formula	space group	system	method	remark	result
Mg2PdO4	Cmmm	Pd migration by the interstitial mechanism, charge: 2, path: the easiest	ML-r²SCAN on a learned potential's paths	-	Em 0.94 eV
Ni2GeO4	Fd-3m	Ge on Ni's site	ML-DD-RSH-CAM	further charges may be stable	acceptor ionization energy (0/−) 5.24 eV
Sr3AlWN5	C2/c	-	ML-HSE06 with spin-orbit coupling where it matters, over all directions	-	electron effective mass 1.13 m0
Sc3GaTe6	Cmc21	Fe-for-Sc substitution (Fe_Sc)	ML-r²SCAN+rVV10 with HSE06 band edges	further charges may be stable	acceptor ionization energy (0/−) 0.35 eV
Ca2Si	Pnma	-	ML-r²SCAN, quasi-harmonic to first order	-	mean linear thermal expansion coefficient at room temperature from r2SCAN 14.5 ppm/K
hexagonal tantalum diboride (0001)/tetragonal barium tungstate (101) interface	-	-	ML-r²SCAN+rVV10	this method failed a lab check	work of separation W_sep 0.80 J/m^2
NaHg4As3	R-3m	-	ML-r2SCAN meta-GGA	without LO-TO splitting	highest-frequency Γ mode without LO–TO splitting 198 cm-1
a-Hf0.38Zr0.3Mg0.22La0.1Ox	-	-	ML-r²SCAN+rVV10	a learned potential made the glass	Young's modulus (Y) 131 GPa
L12-ordered CuAu3(100)/cubic silicon(110) interface	-	-	ML-r²SCAN+rVV10	this method failed a lab check	work of separation W_sep 2.81 J/m^2
Ba3SbN	P63/mmc	C-for-Sb substitution (C_Sb)	ML-HSE06 hybrid DFT	further charges may be stable	(+/0) CTL above the VBM 0.50 eV
Nb4AlC3 MAX phase	-	Al–Nb exchange defect, charge: 0	ML-r2SCAN meta-GGA	-	formation energy of a close antisite pair 3.06 eV
4H-SiC with an a-B0.7Tb0.3O1.09N0.27 overlayer	-	-	ML-r²SCAN with hybrid band edges	a learned potential made the glass; this method failed a lab check; 4f levels left out	electron barrier from 4H-SiC into B0.7Tb0.3O1.09N0.27 1.84 eV
junction between sodium tantalate and potassium tantalate on BiSc0.25In0.75O3(001)	-	-	an ML model of a dielectric-dependent hybrid with spin–orbit coupling	this method failed a lab check	hole barrier from NaTaO3 into KTaO3 0.01 eV
triiron silicide contact to AlGaN2(0001)	-	-	ML-r2SCAN meta-GGA	-	γ_int 2.45 J/m^2
a-Si–Sb–Te–Se (5 at.% Si, 9 at.% Sb, 12 at.% Te and 74 at.% Se)	-	-	ML-r²SCAN+D3	a learned potential made the glass	estimated band gap excluding tail states 1.25 eV
Sn-doped Ag at 900 K	-	-	ML-r2SCAN meta-GGA	-	GB segregation free energy -0.13 eV
LaNiZnGa	P-6m2	-	ML-r2SCAN meta-GGA	-	estimated energy band gap 0.00 eV
SrSn(BO3)2	R-3	-	an ML model of a calculation of effective masses (r²SCAN on HSE06's structure, without spin-orbit coupling)	-	direction-averaged hole mass 3.8 m0
Na4Ru2OBr10	I4/mmm	-	ML-r²SCAN+rVV10	-	E_form -1.06 eV atom⁻¹
cubic strontium fluoride (110) on a rhombohedral yttrium oxyfluoride (0001) substrate	-	-	ML-r²SCAN+rVV10 with HSE06 band edges	-	hole barrier from SrF2 into YOF -2.24 eV
Ca2Y4Ti6InO20	C2/c	-	ML-r²SCAN+U	-	electron effective mass 2.11 m0
ZnGaAsTe	Pmn21	-	ML-G₀W₀@HSE06 with spin-orbit coupling	-	estimated energy band gap 1.66 eV
GeSb2O7	P-1	(012) surface, from the bulk band edges	ML-r2SCAN meta-GGA	-	ionization potential (IP) 8.54 eV
HfZnAg2	C2/m	-	ML-r2SCAN meta-GGA	-	estimated energy band gap 0.00 eV